crystal, symmetry, method, remark, maximum zone-center phonon frequency (no LO-TO splitting) [cm^-1]
KAgPaTe3 (potassium silver protactinium telluride), "Cmcm, orthorhombic", ML-r2SCAN+rVV10, without LO-TO splitting, 159
Li8Te3S, "I4/mmm, tetragonal", ML-DFT (r2SCAN), without LO-TO splitting, 408
AgCdVO4 (silver cadmium vanadium oxide), "Pnma, orthorhombic", ML-r2SCAN+U, without LO-TO splitting, 877
Ni15Pd7Rh14 intermetallic, "C2/m, monoclinic", ML-DFT (r2SCAN), without LO-TO splitting, 266
Zr2BaGe3F18, "Cmme, orthorhombic", ML-r2SCAN+rVV10, without LO-TO splitting, 657
BaRhGa intermetallic, "P213, cubic", ML-DFT (r2SCAN), without LO-TO splitting, 224
Ac8W9Mo3O48 (actinium tungsten molybdenum oxide), "R3, rhombohedral", ML-hybrid DFT (HSE06), without LO-TO splitting, 1021
Ba6Sc3Co2Mo3O20, P1, ML-r2SCAN+U, without LO-TO splitting, 795